Machine-learning estimates, not calculations

[estimated HSE] m-hafnia, (B_{Hf} + V_{O}) complex (remark: shallow levels aren't counted): E(+1/0) - E_VBM = 4.33 eV
[ML-predicted HSE] 4H-SiC (P63mc), Si on C's site next to interstitial Ni (remark: shallow levels aren't counted): E(0/-1) - E_VBM = 3.09 eV
[surrogate HSE] cubic boron arsenide, (Be_{B} + P_{B}) complex (remark: shallow levels aren't counted): E(0/-1) - E_VBM = 1.68 eV
[ML-predicted r²SCAN] gallium(III) arsenide, interstitial Fe (Fe_{i}) diffusion, doubly positive: migration barrier = 0.56 eV
[ML-HSE] gallium(III) nitride, (Ca_{Ga} + Si_{N}) complex: binding energy of the complex (positive means attraction) for E_F at the CBM = -0.91 eV
[ML-HSE] silicon, pair made of interstitial vanadium and interstitial vanadium (remark: shallow levels aren't counted): E(+2/+1) - E_VBM = 0.42 eV
[ML-estimated HSE] alpha-aluminum oxide (R-3c), (W_{Al} + Li_{i}) complex: binding energy of the complex (positive means attraction) for (W_{Al}-Li_{i})^{-1} formed from W_{Al}^{-2} + Li_{i}^{+1} = 1.7 eV
[estimated HSE] zinc-blende GaSb (F-43m), C on Ga's site next to Cl on Sb's site (remark: shallow levels aren't counted): E(0/-1) - E_VBM = 0.69 eV
[ML-estimated HSE] monoclinic zirconium dioxide (P21/c), (In_{Zr} + Ta_{Zr}) complex (remark: shallow levels aren't counted): E(0/-1) - E_VBM = 4.79 eV
[ML-estimated HSE] quartz (silicon dioxide) (P3221), pair made of substitutional K on the Si site and interstitial vanadium: binding energy of the complex (positive means attraction) for (K_{Si}-vanadium_{i})^{0} formed from K_{Si}^{-2} + vanadium_{i}^{+2} = 4.23 eV
[surrogate HSE] magnesia, (Cl_{O} + P_{O}) complex (remark: shallow levels aren't counted): E_CBM - E(+2/+1) = 4.53 eV
[surrogate HSE] HZO (Pc), (Fe_{Hf} + W_{Hf}) complex, ordered mixed crystal: binding energy of the complex (positive means attraction) for (Fe_{Hf}-W_{Hf})^{-1} formed from Fe_{Hf}^{-2} + W_{Hf}^{+1} = 0.51 eV
[surrogate HSE] ceria (cerium dioxide), (C_{Ce} + V_{O}) complex: binding energy of the complex (positive means attraction) for (C_{Ce}-V_{O})^{+2} formed from C_{Ce}^{0} + V_{O}^{+2} = 0.99 eV
[ML-HSE] wurtzite ZnO (P63mc), Se on O's site next to Sn on Zn's site: binding energy of the complex (positive means attraction) for (Se_{O}-Sn_{Zn})^{0} formed from Se_{O}^{0} + Sn_{Zn}^{+1} + e⁻ = -0.01 eV
[ML-predicted HSE] A-lanthana, (Mo_{La} + Se_{O}) complex: binding energy of the complex (positive means attraction) for (Mo_{La}-Se_{O})^{-3} formed from Mo_{La}^{-3} + Se_{O}^{0} = 1.33 eV
[estimated HSE] zirconium orthosilicate (I41/amd), (O_{Si} + Sr_{Si}) complex (remark: shallow levels aren't counted): E(-3/-4) - E_VBM = 5.2 eV
[surrogate HSE] indium(III) phosphide, (Ga_{P} + Be_{i}) complex: binding energy of the complex (positive means attraction) for (Ga_{P}-Be_{i})^{+2} formed from Ga_{P}^{0} + Be_{i}^{+2} = 0.68 eV
[ML-predicted HSE] bromellite (beryllia), (P_{Be} + Y_{Be}) complex: binding energy of the complex (positive means attraction) for (P_{Be}-Y_{Be})^{+4} formed from P_{Be}^{+3} + Y_{Be}^{+1} = -1.89 eV
[ML-estimated HSE] InGaZnO4 (P2/m), Mn on In's site next to Si on O's site, an ordered alloy (remark: shallow levels aren't counted): E(+4/+2) - E_VBM = 1.42 eV
[ML-predicted HSE] rutile (titania), (Si_{Ti} + Te_{O}) complex (remark: shallow levels aren't counted): E(+6/+4) - E_VBM = 0.81 eV
[ML-predicted r²SCAN] rutile stannic oxide, interstitial Nb (Nb_{i}) diffusion, doubly positive: migration barrier = 1.33 eV
[surrogate HSE] bixbyite indium(III) oxide (Ia-3), (V_{O} + F_{i}) complex: binding energy of the complex (positive means attraction) for Fermi level at the host's own trapped hole's level = 0.53 eV
[ML-HSE] sinoite (disilicon dinitride oxide), (Fe_{Si} + Y_{Si}) complex: binding energy of the complex (positive means attraction) for E_F at the CBM = -1.15 eV
[surrogate HSE] 2H-MoS2 (P63/mmc), Mn on Mo's site next to O on S's site: binding energy of the complex (positive means attraction) for neutral defects = 0.09 eV